Note: every value here is a machine-learned estimate of the named method's result; none was calculated or measured. Some random noise has been added.

The E<sub>b</sub> (positive = bound) for neutral pair from neutral constituents for hydrogen replacing nitrogen next to calcium replacing aluminum in AlN, according to ML-predicted DFT-HSE06, is 2.49 eV.
The ML-predicted DFT-HSE06 number for the binding energy of the complex for neutral pair from neutral constituents (isolated defects minus complex) of a nearest-neighbor Te_C–v_Si pair in 3C-SiC (F-43m, no. 216) is about 7.3 eV.
The ML-predicted DFT-HSE06 value of the complex binding energy for neutral defects (> 0 is attractive) for a Cu-for-Si substitution neighboring a Mg-for-Si substitution in 4H-SiC is 0.6 eV.
Note on Se-site C adjacent to a B interstitial in zinc-blende ZnSe (F-43m, No. 216): association energy for neutral pair from neutral constituents (energy cost of separating the pair) with ML-predicted DFT-HSE06 is about 5.0 eV.
Applied to a nearest-neighbor V_{O}–Cl_{i} pair in cubic Sc2O3 (Ia-3, #206), ML-predicted DFT-HSE06 gives the E_bind (positive = bound) for neutral pair from neutral constituents as 7.8 eV.
The predicted defect-defect binding energy for the Sc_Mo substitutional defect next to a single Sb atom replacing S in 1L MoS₂ (remark: all defects neutral), using ML-predicted DFT-HSE06, is 0.8 eV.
Next is P occupying one S site directly beside F substituting for S in 1L MoS₂, where ML-predicted DFT-HSE06 puts the neutral binding energy (referenced to the two isolated neutral defects, positive if pairing is favoured) at 1.35 eV.
The ML-predicted DFT-HSE06 functional places the E_bind (positive if bound) for neutral defects for a vacancy–Li defect pair (VO–LiHf) in ordered Hf0.5Zr0.5O2 (Pc, ordered arrangement of the alloy atoms) at 7.22 eV.
The table lists the ML-predicted DFT-HSE06 E_b for neutral defects (positive = bound) for B on the Cd site complexed with Br on the Te site in zinc-blende CdTe (F-43m) as 0.3 eV.
Based on ML-predicted DFT-HSE06, the binding energy of the complex (neutral pair from neutral constituents, energy cost of separating the pair) for Bi_O–Pt_i in ceria (cerium(IV) oxide) (Fm-3m) is estimated at about 3.2 eV.
If you need the binding energy (positive if they attract) (between neutral defects) for Pd on Sn's site next to interstitial Au in alpha-SnO (P4/nmm), ML-predicted DFT-HSE06 gives about 0.96 eV.
For the binding energy of the complex (neutral defects, positive if bound) for rhenium incorporated on the aluminum sublattice neighboring gold at an interstitial site in θ-Al2O3, the ML-predicted DFT-HSE06 value is 0.68 eV.
Within the ML-predicted DFT-HSE06 approximation, the neutral-state binding energy for 1L MoS₂ in which an empty Mo lattice site has captured an extra Mo atom on the monolayer takes the value about 8.2 eV.
In this work, the binding energy (neutral pair relative to its separate neutral parts, positive if bound) for the nearest-neighbour pair of a single N adatom and the Ru adatom in 1L MoSe₂ at the ML-predicted DFT-HSE06 level is 2.23 eV.
Applied to a pair made of a palladium interstitial defect and a vacancy on the copper sublattice in cubic copper(I) oxide (Pn-3m, No. 224), ML-predicted DFT-HSE06 gives the pair binding energy (neutral defects, positive means attraction) as about 3.5 eV.
